ML-r²SCAN+rVV10 with HSE06 band edges predicts that tetragonal GeO2 (101) covered by antiperovskite Ti3InN (100), coincidence cell 3 (remark: this method failed a lab check) has an electron barrier of 0.33 eV. ML-r²SCAN+rVV10 with HSE06 band edges gives cubic Cs2SnCl6 (111) covered by L21 Co2MnAl (100) (remark: this method failed a lab check) an electron barrier of 0.14 eV. ML-r²SCAN+rVV10 with HSE06 band edges predicts that trigonal Li2ZrF6 (10-10) covered by fcc Al (100) (remark: this method failed a lab check) has an electron barrier of 2.14 eV. ML-r²SCAN+rVV10 with HSE06 band edges predicts that orthorhombic MoO3 (100) covered by cubic ZrRh3 (100) (remark: this method failed a lab check) has an electron barrier of 0.18 eV. ML-r²SCAN+rVV10 with HSE06 band edges predicts that cubic GaSb (100) covered by cubic HfN (100) (remark: this method failed a lab check) has an electron barrier of 0.60 eV. ML-r²SCAN+rVV10 with HSE06 band edges gives monoclinic Bi2Se3O10 (110) covered by orthorhombic PtSi (011) (remark: this method failed a lab check) an electron barrier of 1.18 eV. ML-r²SCAN+rVV10 with HSE06 band edges gives cubic CsCl (110) covered by tetragonal Fe2B (101) (remark: this method failed a lab check) an electron barrier of 2.35 eV. ML-r²SCAN+rVV10 with HSE06 band edges predicts that spinel MgIn2S4 (100) covered by cubic RuAl (100) (remark: this method failed a lab check) has an electron barrier of 0.48 eV. ML-r²SCAN+rVV10 with HSE06 band edges predicts that rhombohedral Al2O3 (11-23) covered by cubic TiN (100) (remark: this method failed a lab check) has an electron barrier of 3.57 eV. ML-r²SCAN+rVV10 with HSE06 band edges gives cubic BaO (100) covered by TiSi2 (010) [Fddd] (remark: this method failed a lab check) an electron barrier of 0.28 eV. ML-r²SCAN+rVV10 with HSE06 band edges predicts that wurtz-stannite Cu2HgSiS4 (010) covered by rutile IrO2 (100) (remark: this method failed a lab check) has an electron barrier of 0.83 eV. ML-r²SCAN+rVV10 with HSE06 band edges predicts that cubic SrZrO3 (100) covered by rutile IrO2 (101), coincidence cell 2 (remark: this method failed a lab check) has an electron barrier of 2.67 eV. ML-r²SCAN+rVV10 with HSE06 band edges gives cubic MgTe2 (110) covered by hexagonal ZrB2 (10-11) (remark: this method failed a lab check) an electron barrier of 0.77 eV. ML-r²SCAN+rVV10 with HSE06 band edges predicts that cubic Mg2Sn (111) covered by rhombohedral NiS (02-21) (remark: this method failed a lab check) has an electron barrier of 0.26 eV. ML-r²SCAN+rVV10 with HSE06 band edges gives orthorhombic Sr3As4 (010) covered by rock-salt NdS (100) (remark: this method failed a lab check; 4f levels left out) an electron barrier of 0.22 eV. ML-r²SCAN+rVV10 with HSE06 band edges gives P-3m1 Sb2Te(0001) on F-43m AgI(110) (remark: this method failed a lab check) an electron barrier of 1.22 eV. ML-r²SCAN+rVV10 with HSE06 band edges predicts that Pnma ZrGe(001) on P3121 GaSbO4(01-12) (remark: this method failed a lab check) has an electron barrier of 0.25 eV. ML-r²SCAN+rVV10 with HSE06 band edges predicts that cubic GeTe (111) covered by hexagonal C (0001) (remark: this method failed a lab check) has an electron barrier of 0.31 eV. ML-r²SCAN+rVV10 with HSE06 band edges predicts that Pnma Ni3B(010) on F-43m InSb(111)A (remark: this method failed a lab check) has an electron barrier of -0.03 eV. ML-r²SCAN+rVV10 with HSE06 band edges predicts that cubic Cu3NbS4 (110) covered by fcc Au (110) (remark: this method failed a lab check) has an electron barrier of 1.29 eV. ML-r²SCAN+rVV10 with HSE06 band edges gives hexagonal AlN (10-10) covered by cubic LaB6 (111) (remark: this method failed a lab check) an electron barrier of 2.57 eV. ML-r²SCAN+rVV10 with HSE06 band edges predicts that tetragonal Ba2HfS4 (001) covered by cubic HfN (100) (remark: this method failed a lab check) has an electron barrier of -0.76 eV. ML-r²SCAN+rVV10 with HSE06 band edges gives α-B6O (01-12) covered by fcc Th (100) (remark: this method failed a lab check) an electron barrier of 0.82 eV. ML-r²SCAN+rVV10 with HSE06 band edges gives P21/m Ir4Si5(001) on P-3m1 SrMg2Bi2(0001) (remark: this method failed a lab check) an electron barrier of 0.54 eV.